Surrogate-model predictions

a KLaO2(10-14)/CaO(100) stack was studied in ML-predicted r²SCAN+rVV10, where its work of separation equals 0.5 J/m².
R-3m Bi3Se4(0001) on P-6m2 MoP(10-10) was studied in ML-predicted r²SCAN+rVV10, where its work of separation equals 0.7 J/m².
Within ML-predicted r²SCAN+rVV10, a NdPt2(100)/Cr3C2(001) stack is found to have a work of separation of 3.9 J/m².
a Sb2Te(0001)/hexagonal ZnS(0001)A stack was studied in ML-predicted r²SCAN+rVV10 (remark: this method failed a lab check: work of separation), where its work of separation equals 0.4 J/m².
a monoclinic MoTe2(001)/AgBr(100) stack was studied in ML-predicted r²SCAN+rVV10 (remark: this method failed a lab check: work of separation), where its work of separation equals 0.4 J/m².
Within ML-predicted r²SCAN+rVV10, a ZrTe5(021)/Mo(110) stack is found to have a work of separation of 2.3 J/m².
Fm-3m Pt(100) on Pnma HfSi(001) was studied in ML-predicted r²SCAN+rVV10, where its work of separation equals 4.9 J/m².
Within ML-predicted r²SCAN+rVV10, Pb(111) on top of Sr-ended SrHfO3(010) (remark: this method failed a lab check: a work of adhesion's change between two substrates) is found to have a work of separation of 0.6 J/m².
Within ML-predicted r²SCAN+rVV10, I41/amd MoB(001) on F-43m AlP(110) (remark: this method failed a lab check: work of separation) is found to have a work of separation of 1.9 J/m².
V(110) on YAlO3(010) (orthorhombic perovskite structure) was studied in ML-predicted r²SCAN+rVV10 (remark: this method failed a lab check: a work of adhesion's change between two substrates), where its work of separation equals 3.1 J/m².
Within ML-predicted r²SCAN+rVV10, an YPt3(110)/YMg(100) stack is found to have a work of separation of 4.4 J/m².
Within ML-predicted r²SCAN+rVV10, Mo(110) on top of LiAlO2(100) (remark: this method failed a lab check: a work of adhesion's change between two substrates) is found to have a work of separation of 1.2 J/m².